Approximate values: calculated results with some random noise added.

Going by approximate HSE06 with spin–orbit coupling, the ΔSBH for electrons for the Sb-for-Si substitution in layer 1 of a-Ti0.50(Si,Ge)0.50/Si0.5Ge0.5 interface sample 15 (site 1, NN: 3 Ge + 1 Si) should be about -0.35 eV.
With exchange and correlation described by approximate HSE06, the ΔE (substituting for In in bulk InP, relative to the main interface site) for zinc sitting on gallium or indium sites where the In0.5Ga0.5As layer meets the underlying InP(001) (1.43×10¹⁴ cm⁻²) is about 0.27 eV.
For reference, the approximate PBE0 transition level ε(+4/+3) measured from the VBM for a F interstitial complexed with a N-for-O substitution (F_{i}–N_{O}) in m-ZrO2 (remark: N_O–F_i(+4) can rearrange into a lower defect; the host may rearrange around N_O–F_i(+4); N_O–F_i(+3) can rearrange into a lower defect; the host may rearrange around N_O–F_i(+3); N_O–F_i can rearrange into a lower defect) is 1.7 eV.
Our approximate r²SCAN estimate of the solute–vacancy pair binding energy (negative = repulsive) for Au-vacancy-assisted migration of Au-site Ga in fcc Au (Fm-3m, no. 225) is 0.12 eV.
The approximate r²SCAN data give the ΔE (substituting for Ga in bulk In0.5Ga0.5P, relative to the main interface site) for substitutional Be on the Al, Ga or In site at the In0.5Al0.5P/In0.5Ga0.5P(001) heterointerface (1.55×10¹⁴ cm⁻²) as about 0.02 eV.
With exchange and correlation described by approximate r2SCAN+rVV10 with HSE06 band edges, the valence band step from the top layer to the bottom layer for monolayer BiOCl stacked on monolayer LaOBr (remark: this method failed a lab check: barrier for holes) is 0.05 eV.
As for SnS2 on In2Se3-tet (remark: this method failed a lab check: barrier for holes), the valence band step from the top layer to the bottom layer with approximate r2SCAN+rVV10 with HSE06 band edges comes out at about 1.87 eV.
